Machine-learning estimates, not calculations

With surrogate r2SCAN+rVV10, we obtain for tetragonal MoSi₂(101) grown on tetragonal TiH₂(112) a work of separation of 2.39 J/m².
With surrogate r2SCAN+rVV10, we obtain for cubic SrMg(111) grown on hexagonal perovskite Ba₅Ta₄O₁₅(0001) (remark: this method failed a lab check: work of separation) a work of separation of 1.74 J/m².
Calculations on cubic LuMg(100) grown on rhombohedral CaCN₂(11-20) with surrogate r2SCAN+rVV10 (remark: this method failed a lab check: work of separation) yield a work of separation of 1.05 J/m².
With surrogate r2SCAN+rVV10, we obtain for cubic Laves phase LuIr₂(110) grown on orthorhombic Cu₂SnTe₃(010) a work of separation of 2.42 J/m².
Calculations on Fm-3m Pd(111) on Pm-3m TiTc(111) with surrogate r2SCAN+rVV10 yield a work of separation of 5 J/m².
With surrogate r2SCAN+rVV10, we obtain for I41md NbAs(001) on Aea2 Si2CN4(100) (remark: this method failed a lab check: work of separation) a work of separation of 3.16 J/m².
Calculations on Rh(111) deposited on ZnAl₂O₄(001) (spinel type) with surrogate r2SCAN+rVV10 (remark: this method failed a lab check: a work of adhesion's change between two substrates) yield a work of separation of 1.32 J/m².
With surrogate r2SCAN+rVV10, we obtain for rhombohedral Y₂C(0001) grown on monoclinic TaTe₂(20-1) a work of separation of 2.41 J/m².
Calculations on tetragonal CoPt(001) grown on hexagonal NiSb(10-10) with surrogate r2SCAN+rVV10 yield a work of separation of 2.56 J/m².
Calculations on monoclinic Hf₂Te(001) grown on TiAl3-type NbGa₃(001) with surrogate r2SCAN+rVV10 yield a work of separation of 1.77 J/m².
Calculations on cubic RuAl(100) grown on cubic HfO₂(111) with surrogate r2SCAN+rVV10 (remark: this method failed a lab check: work of separation) yield a work of separation of 2 J/m².
Calculations on tetragonal MnIr(112) grown on α-W(110) with surrogate r2SCAN+rVV10 yield a work of separation of 4.74 J/m².